monoclinic Ca3N5Sc3 (space group C2/m)
functional: ML-DD-RSH-CAM with spin-orbit coupling
predicted VBM–CBM gap: 2.0 eV

cubic Br6CaK2Mn (space group Fm-3m)
functional: ML-DFT-HSE06
predicted VBM–CBM gap: 5.0 eV

cubic CdIr2O4 (space group Fd-3m)
functional: ML-DFT-HSE06
predicted VBM–CBM gap: 2.2 eV

C7H6Br6O2 (space group P-1)
functional: ML-DFT-HSE06
predicted VBM–CBM gap: 4.1 eV

tetragonal As2Cd4I3K5Te2 (space group I4mm)
functional: ML-DFT-HSE06
predicted VBM–CBM gap: 1.8 eV

tetragonal GdH2O2Y (space group P4/nmm)
functional: ML-DFT-HSE06
predicted VBM–CBM gap: 3.5 eV

Ba3Sr3Ca2Sb4S2 (space group P21)
functional: ML-G0W0 with spin-orbit coupling
predicted VBM–CBM gap: 1.8 eV

Ag2CuPuO6 (space group C2/m)
functional: ML-DFT-HSE06
predicted VBM–CBM gap: 1.3 eV

monoclinic C20H28Li2O26Zn (space group C2/m)
functional: ML-DFT-HSE06
predicted VBM–CBM gap: 3.4 eV

cubic As2InSi (space group F-43m)
functional: ML-DFT-HSE06
predicted VBM–CBM gap: 0.0 eV

Al7Ge8CrO28 (space group P1)
functional: an ML model of an optimally tuned hybrid with spin-orbit coupling
predicted VBM–CBM gap: 6.2 eV

orthorhombic Cl8H16Rb2Sr7 (space group Pmmm)
functional: ML-DFT-HSE06
predicted VBM–CBM gap: 4.6 eV

CsNaNb4O10F2 (space group I-4m2)
functional: ML-DFT-HSE06
predicted VBM–CBM gap: 3.6 eV

triclinic O21Rb6U2W4 (space group P-1)
functional: ML-DFT-HSE06
predicted VBM–CBM gap: 4.1 eV

triclinic C8H10KNO6S (space group P-1)
functional: ML-DFT-HSE06
predicted VBM–CBM gap: 3.9 eV

orthorhombic NH4CdPO4·6H2O (space group Pmn2_1)
functional: ML-DFT-HSE06
predicted VBM–CBM gap: 6.0 eV